Machine-learning estimates, not calculations

h-boron nitride, beryllium on the boron site next to zirconium on the boron site | surrogate HSE06 | binding energy (positive if they attract) (Be_B(0) + Zr_B(+1) → Be_B–Zr_B(+1)) 0.91 eV
θ-aluminum(III) oxide, zinc on the aluminum site next to interstitial hydrogen | ML-HSE06 | binding energy (positive if they attract) (Zn_Al(0) + H_i(+1) → Zn_Al–H_i(+1)) 0.34 eV
aluminium nitride, beryllium on the aluminum site next to interstitial potassium | ML-HSE06 | binding energy (positive if they attract) (Fermi level at mid-gap) 1.13 eV
gallium mononitride, sulfur on the nitrogen site next to yttrium on the gallium site | ML-HSE06 | binding energy (positive if they attract) (Fermi level at the conduction band's bottom) -0.15 eV
elemental silicon, substitutional lanthanum next to substitutional titanium | ML-HSE06 | binding energy (positive if they attract) (La_Si(+1) + Ti_Si(0) → La_Si–Ti_Si(+1)) 0.77 eV
alpha-quartz SiO2 (P3221), Te on O's site next to Zr on Si's site | surrogate HSE06 | binding energy (positive if they attract) (Te_O(+2) + Zr_Si(0) + 2 h⁺ → Te_O–Zr_Si(+4)) 2.83 eV
monoclinic hafnium(IV) oxide (P2₁/c, #14), niobium on the hafnium site next to interstitial copper | ML-HSE06 | binding energy (positive if they attract) (Fermi level at the conduction band's bottom) 0.2 eV
4H-carborundum (P6₃mc, #186), potassium on the silicon site next to oxygen on the carbon site | ML-estimated HSE06 | binding energy (positive if they attract) (K_Si(-1) + O_C(+2) → K_Si–O_C(+1)) 3.6 eV
monoclinic hafnium zirconate (Pc, #7), nitrogen on the oxygen site next to interstitial carbon, an ordered alloy | ML-estimated HSE06 | binding energy (positive if they attract) (between neutral defects) 2.44 eV
germanium, substitutional arsenic next to interstitial nitrogen | ML-predicted HSE06 | binding energy (positive if they attract) (Fermi level at the valence band's top) -0.04 eV
β-Ga2O3 (C2/m), Te on O's site next to interstitial Cu | ML-estimated HSE06 | binding energy (positive if they attract) (Te_O(+2) + Cu_i(+2) → Te_O–Cu_i(+4)) -0.77 eV
wurtzite ZnO (P63mc), Cl on O's site next to interstitial K | surrogate HSE06 | binding energy (positive if they attract) (Cl_O(+1) + K_i(+1) → Cl_O–K_i(+2)) -0.46 eV
zinc-blende SiGe, aluminum on the silicon site next to platinum on the germanium site, an ordered alloy | ML-estimated HSE06 | binding energy (positive if they attract) (Fermi level at the conduction band's bottom) -0.09 eV
2H-tungsten(IV) selenide (P6₃/mmc, #194), fluorine on the selenium site next to lithium on the tungsten site | surrogate HSE06 | binding energy (positive if they attract) (F_Se(+1) + Li_W(-1) → F_Se–Li_W(0)) 2.12 eV
gallium monoarsenide, potassium on the gallium site next to niobium on the gallium site | ML-HSE06 | binding energy (positive if they attract) (K_Ga(-2) + Nb_Ga(+1) → K_Ga–Nb_Ga(-1)) 0.66 eV
rutile TiO2 (P42/mnm), Hf on Ti's site next to a vacancy of O | ML-predicted HSE06 | binding energy (positive if they attract) (between neutral defects) -0.27 eV
β-trisilicon tetranitride (P6₃/m, #176), phosphorus on the nitrogen site next to phosphorus on the silicon site | surrogate HSE06 | binding energy (positive if they attract) (P_N(0) + P_Si(+1) → P_N–P_Si(+1)) 0.76 eV
zircon-type ZrSiO₄, fluorine on the oxygen site next to interstitial iron | surrogate HSE06 | binding energy (positive if they attract) (Fermi level at mid-gap) -0.26 eV
rutile GeO2 (P42/mnm), In on Ge's site next to N on O's site | ML-HSE06 | binding energy (positive if they attract) (In_Ge(-1) + N_O(0) → In_Ge–N_O(-1)) -0.11 eV
bixbyite In2O3 (Ia-3), Ca on In's site next to Re on In's site | surrogate HSE06 | binding energy (positive if they attract) (Ca_In(-1) + Re_In(+4) → Ca_In–Re_In(+3)) 1.66 eV
rutile SnO2 (P42/mnm), In on Sn's site next to Y on Sn's site | ML-estimated HSE06 | binding energy (positive if they attract) (In_Sn(0) + Y_Sn(+1) → In_Sn–Y_Sn(+1)) 0.74 eV
tetragonal SrTiO3 (I4/mcm), Al on Ti's site next to S on O's site | surrogate HSE06 | binding energy (positive if they attract) (Fermi level at the host's own trapped hole's level) 1.13 eV
zinc-blende CdTe (F-43m), Br on Te's site next to Ni on Cd's site | ML-predicted HSE06 | binding energy (positive if they attract) (Fermi level at the conduction band's bottom) 0.08 eV
zinc-blende InP (F-43m), W on In's site next to Zn on In's site | ML-estimated HSE06 | binding energy (positive if they attract) (W_In(+1) + Zn_In(-1) → W_In–Zn_In(0)) 0.33 eV
rhombohedral lanthanum aluminium oxide, lutetium on the aluminum site next to an oxygen vacancy | ML-HSE06 | binding energy (positive if they attract) (Lu_Al(0) + v_O(+2) → Lu_Al–v_O(+2)) 0.36 eV
monoclinic ZrO2 (P21/c), N on O's site next to interstitial O | ML-estimated HSE06 | binding energy (positive if they attract) (N_O(+1) + O_i(0) → N_O–O_i(+1)) 2.19 eV
zinc telluride, tin on the zinc site next to interstitial nitrogen | ML-predicted HSE06 | binding energy (positive if they attract) (between neutral defects) 1.02 eV
zircon-type hafnium(IV) silicate, aluminum on the hafnium site next to zinc on the hafnium site | ML-estimated HSE06 | binding energy (positive if they attract) (Fermi level at the conduction band's bottom) -0.47 eV